Estimates for ideal, clean interfaces

estimated r²SCAN+rVV10 run on film of SrZnF4(101) [I4_1/a] on SrH2(011) [Pnma] finished: work of separation = 1.5 J/m²
estimated r²SCAN+rVV10 run on film of ScRh3(111) [Pm-3m] on KBr(100) [Fm-3m] (remark: this method failed a lab check: work of separation) finished: work of separation = 0.6 J/m²